Estimated by a model fitted to DFT

At the ML-HSE level, Be on In's site next to Mg on In's site in bixbyite In2O3 (Ia-3) (remark: shallow levels aren't counted) shows an ε(0/-) − E$_{v}$ of 1.49 eV. According to surrogate HSE, an interstitial nickel atom paired with the hafnium vacancy in hafnon (hafnium silicate) (remark: shallow levels aren't counted) has an ε(+/0) − E$_{v}$ of 1.72 eV. According to estimated HSE, substitutional fluorine on the nitrogen site paired with substitutional carbon on the boron site in hexagonal boron nitride (remark: shallow levels aren't counted) has an ε(2+/+) − E$_{v}$ of 0.92 eV. At the ML-predicted HSE level, Nb$_\text{i}$ diffusion in garnet YAG (+2 charge state) shows a migration barrier of 1.41 eV. At the ML-estimated HSE level, Sr on Al's site next to Zn on Al's site in wurtzite AlN (P63mc) shows a binding energy E$_{b}$ for E$_{F}$ at the VBM (positive if bound) of 0.34 eV. According to ML-estimated r²SCAN, vacancy-assisted diffusion of substitutional iodine on oxygen sites in wurtzite zinc oxide (+3 charge state) has a migration barrier of 1.98 eV. At the ML-HSE level, Al$_\text{i}$ diffusion in rhombohedral lithium tantalate (+1 charge state) shows a migration barrier of 1.46 eV. At the ML-estimated r²SCAN level, Ga$_\text{i}$ diffusion in zinc blende ZnSe (+3 charge state) shows a migration barrier of 1.24 eV. According to surrogate HSE, Na on Zr's site next to Sn on Zr's site in monoclinic ZrO2 (P21/c) has a binding energy E$_{b}$ for Na$_\text{Zr}$′ + Sn$_\text{Zr}^{×}$ → (Na$_\text{Zr}$-Sn$_\text{Zr}$)′ (positive if bound) of 0.39 eV. According to estimated HSE, Cl on O's site next to Sc on Mg's site in MgO (Fm-3m) has a binding energy E$_{b}$ for neutral defects (positive if bound) of 0.7 eV. At the ML-predicted HSE level, substitutional iron paired with substitutional aluminum in diamond cubic silicon (Fd-3m, cubic) shows a binding energy E$_{b}$ for neutral defects (positive if bound) of 1.06 eV. According to surrogate HSE, the silicon self-interstitial paired with substitutional fluorine on the oxygen site in alpha-quartz silica has a binding energy E$_{b}$ for F$_\text{O}$′ + Si$_\text{i}$′ → (F$_\text{O}$-Si$_\text{i}$)′′ (positive if bound) of 0.69 eV. According to ML-estimated r²SCAN, P$_\text{i}$ diffusion in α-quartz germanium dioxide (+3 charge state) has a migration barrier of 1.69 eV. At the ML-predicted HSE level, an interstitial sodium atom paired with substitutional molybdenum on the boron site in cubic boron arsenide (F-43m, cubic) shows a binding energy E$_{b}$ for Mo$_\text{B}^{•}$ + Na$_\text{i}^{•}$ → (Mo$_\text{B}$-Na$_\text{i}$)$^{••}$ (positive if bound) of -0.01 eV. At the ML-predicted HSE level, an interstitial chromium atom paired with substitutional indium on the aluminum site in theta-alumina (C2/m, monoclinic) (remark: shallow levels aren't counted) shows an ε(0/-) − E$_{v}$ of 6.12 eV. At the ML-HSE level, substitutional zinc on the silicon site paired with substitutional phosphorus on the nitrogen site in β-silicon nitride (remark: shallow levels aren't counted) shows an ε(0/-) − E$_{v}$ of 2.1 eV.